Learned estimates of DFT results for materials that may not exist (not simulated directly):

Pt$_4$SrBa$_2$Sb$_3$ [P$\bar{4}$m2, no. 115] by ML-r2SCAN+rVV10 -> ⟨ε$_2$^inter⟩ (800–2500 nm) 19.9
SnGaCa$_2$ [Amm2, no. 38] by ML-DFT (r2SCAN) -> ⟨ε$_2$^inter⟩ (800–2500 nm) 8.4
Mn2Pt [I4/mmm] by ML-DFT (r2SCAN) -> ⟨ε$_2$^inter⟩ (800–2500 nm) 22.6
PtCo$_6$ZnMg$_4$ [Pm, no. 6] by ML-DFT (r2SCAN) -> ⟨ε$_2$^inter⟩ (800–2500 nm) 39.2
AgCu$_2$Ge$_2$ [Cmmm, no. 65] by ML-DFT (r2SCAN) -> ⟨ε$_2$^inter⟩ (800–2500 nm) 43.6
InPt$_9$Sc$_2$ [R$\bar{3}$m, no. 166] by ML-DFT (r2SCAN) -> ⟨ε$_2$^inter⟩ (800–2500 nm) 43.0
Ni$_4$Ga$_3$Mn$_3$Zr$_4$ [C2/m, no. 12] by ML-DFT (r2SCAN) -> ⟨ε$_2$^inter⟩ (800–2500 nm) 41.4
PtMg$_4$ [Cmce, no. 64] by ML-r2SCAN+rVV10 -> ⟨ε$_2$^inter⟩ (800–2500 nm) 46.3